Estimates, from a fitted model

For each compound: ML-estimated hardness [HV]; ML-estimated thermal conductivity [W/(m K)]; ML-estimated mean atomic volume [Å³/atom]; ML-estimated formation enthalpy [eV/atom]
Al3Si: 248 100 16.85 -0.02
Si3Zr: 994 29 16.29 -0.56
Co1.9Cr0.1FeGe: 620 42 11.80 -0.19
C3HfMoZr: 2155 15 11.83 -0.78
AlPd2Ta2Ti: 887 9 15.99 -0.46
Eu0.7913La0.1396Mg2.061Co0.008: 180 7.6 29.7 -0.14
B4O: 3351 70 7.54 -0.89
InAu: 142 63 21.0 -0.25
Sr9Mg4Ta6SiO30: 1222 2.6 12.47 -3.33
Ti0.83Hf0.17C: 2874 34 10.92 -0.97
MoPt2Si4: 887 15 14.85 -0.50
F0.6P1.4: 354 6.2 19.61 -0.91
Pt2Er3Ge3: 455 7.9 19.78 -1.09
Tl2Ge(AsO3)2: 196 1.2 17.05 -1.35
GeO4Si: 972 8 12.83 -2.56
Ni2Te3: 278 20 21.1 -0.26
rock-salt PTm: 687 10 21.8 -1.73
O4PbRb4 (P21/c): 152 1.0 23.1 -1.42
SrCa(SiO3)2: 644 2.9 12.91 -3.41
Nb1.59Pd1.41: 370 38 16.01 -0.30
Mn2.15Pt4.2Pd0.8B2: 543 12 13.04 -0.43
KPSe4Sr: 135 1.0 29.7 -1.16
CoFe2Si2 (I4/mmm): 951 11 11.41 -0.36
InGa0.9Al0.1Te3: 216 0.8 33.4 -0.49
LiNaS: 125 4.2 17.88 -1.41
Ba2Bi2Yb: 150 0.9 39.7 -1.09
Tm0.0188MgGa0.0012SiN2O0.03: 1626 16 10.75 -1.43
HfRh2: 694 11 15.79 -0.74
Er2NdTe (Im-3): 180 9 29.3 -0.84
Se0.96Pd0.04: 64 1.7 27.3 0.02
Ga5O12Pr3: 1270 6.4 12.51 -2.86
SbSe3Tl3: 59 0.32 29.5 -0.35